| Crystal | Method | Remark | Result |
|---|---|---|---|
| In0.125Ga0.875As0.125Sb0.875–In0.625Al0.375As0.75Sb0.25 heterointerface, strained to InAs0.6875Sb0.3125 (110) | ML-HSE06 + SOC | this method failed a lab check | valence band discontinuity ΔE_v (positive if higher in In0.125Ga0.875As0.125Sb0.875) 0.45 eV |
| In0.5625Al0.4375As–In0.6875Al0.25Ga0.0625As heterointerface, strained to In0.0625Ga0.9375As (001) | ML-HSE06 + SOC | this method failed a lab check | valence band discontinuity ΔE_v (positive if higher in In0.5625Al0.4375As) -0.15 eV |
| Zn0.1875Mg0.8125S–Al0.1875Ga0.8125As heterointerface, strained to InP (001) | ML-HSE06 + SOC | this method failed a lab check | valence band discontinuity ΔE_v (positive if higher in Zn0.1875Mg0.8125S) -2.07 eV |
| In0.6875Al0.3125P–In0.5Ga0.5As0.9375Sb0.0625 heterointerface, strained to In0.55Ga0.45As (001) | ML-HSE06 + SOC | this method failed a lab check | valence band discontinuity ΔE_v (positive if higher in In0.6875Al0.3125P) -0.56 eV |